Machine-learning estimates, not calculations

compound	method	remark	work of separation [J/m²]
R-3c AlF3(10-11) on P63/mmc BaAgSb(0001)	ML-estimated r2SCAN+rVV10	-	0.5
Pm-3m HoHg(111) on R-3m B6O(10-11)	ML-estimated r2SCAN+rVV10	this method failed a lab check: work of separation	3.5
GeTe(111) [Fm-3m]/YOF(0001) [R-3m] stack	ML-estimated r2SCAN+rVV10	-	0.2
ZnS(110) [F-43m]/RbSmO$_2$(10-14) [R-3m] stack	ML-estimated r2SCAN+rVV10	-	0.7
TaN(11-20) [P-62m]/BaNb$_4$O$_6$(001) [P4/mmm] stack	ML-estimated r2SCAN+rVV10	-	2
NbGe$_2$(0001) [P6$_2$22]/Ho$_2$O$_2$Se(0001) [P-3m1] stack	ML-estimated r2SCAN+rVV10	this method failed a lab check: work of separation	1.3
P6/mmm YbSi2(11-20) on P-3m1 Sc2C(01-11)	ML-estimated r2SCAN+rVV10	-	1.9
Fm-3m SrO(100) on P63mc CdSe(11-20)	ML-estimated r2SCAN+rVV10	-	0.5
TaSe$_3$(10-2) [P2$_1$/m]/Ti$_2$N(110) [P4$_2$/mnm] stack	ML-estimated r2SCAN+rVV10	-	3.2
Pm-3m PrHg(111) on Pm-3m TaIr3(100)	ML-estimated r2SCAN+rVV10	-	3.8
LiPd(10-10) [P-6m2]/CaWO$_4$(101) [I4$_1$/a] stack	ML-estimated r2SCAN+rVV10	this method failed a lab check: work of separation	1
SrNb$_4$O$_6$(001) [P4/mmm]/Mo$_3$Ga(110) [Pm-3n] stack	ML-estimated r2SCAN+rVV10	-	2.3
Nb$_2$AlC(0001) [P6$_3$/mmc]/Ta$_2$N(0001) [P-31m] stack	ML-estimated r2SCAN+rVV10	-	6.1
IrO$_2$(110) [P4$_2$/mnm]/Cu$_2$CdSiTe$_4$(001) [I-42m] stack	ML-estimated r2SCAN+rVV10	this method failed a lab check: work of separation	1
MoO$_2$(001) [P4$_2$/mnm]/Ta$_4$N$_5$(001) [I4/m] stack	ML-estimated r2SCAN+rVV10	-	2.7
ScSi(111) [Cmcm]/PtCoO$_2$(01-12) [R-3m] stack	ML-estimated r2SCAN+rVV10	-	3
P-3m1 MgCl2(0001) on Fm-3m LiBr(110)	ML-estimated r2SCAN+rVV10	-	0.2
PdHg(101) [P4/mmm]/TaN(10-10) [P-62m] stack	ML-estimated r2SCAN+rVV10	-	2.9
CrSb(10-10) [P6$_3$/mmc]/Cs$_2$O(10-14) [R-3m] stack	ML-estimated r2SCAN+rVV10	this method failed a lab check: work of separation	0.8
MoP(10-10) [P-6m2]/Nb$_2$AlC(0001) [P6$_3$/mmc] stack	ML-estimated r2SCAN+rVV10	-	4.7
HfH$_2$(112) [I4/mmm]/RuO$_2$(110) [P4$_2$/mnm] stack	ML-estimated r2SCAN+rVV10	-	3.9
Pd$_7$Se$_2$(001) [P2$_1$/c]/IrSi(011) [Pnma] stack	ML-estimated r2SCAN+rVV10	-	2.8
Pnma TiSi(001) on P-3m1 Ge2Sb2Te5(0001)	ML-estimated r2SCAN+rVV10	this method failed a lab check: work of separation	0.9
CdSnP$_2$(100) [I-42d]/BaTiO$_3$(010) [Amm2] stack	ML-estimated r2SCAN+rVV10	-	0.6